Machine-learning estimates, not calculations

Si2N2O (Cmc21), Cu migration by the interstitial mechanism, orthorhombic, charge -1 by estimated r²SCAN -> migration barrier 0.41 eV
diamond-cubic C (Fd-3m, cubic), Re_i diffusion, q=+3 by surrogate r²SCAN -> migration barrier 3.33 eV
4H-SiC (P6_3mc, hexagonal), Ba–vacancy pair moving on the Si sublattice, q=-2 by estimated r²SCAN -> migration barrier 4.03 eV
GaP (F-43m), Au migration by the interstitial mechanism, zinc-blende, charge +1 by estimated r²SCAN -> migration barrier 0.55 eV
β-Ga2O3 (C2/m, monoclinic), C_i diffusion, q=+2 by ML-r²SCAN -> migration barrier 1.25 eV
rhombohedral YOF (R-3m, rhombohedral), Ti_i diffusion, q=+2 by estimated r²SCAN -> migration barrier 1.83 eV
Al2O3 (R-3c), Bi migration by the interstitial mechanism, corundum, charge +1 by estimated r²SCAN -> migration barrier 1.76 eV
zinc-blende BAs (F-43m, cubic), Ba–vacancy pair moving on the B sublattice, q=-2 by estimated r²SCAN -> migration barrier 3.83 eV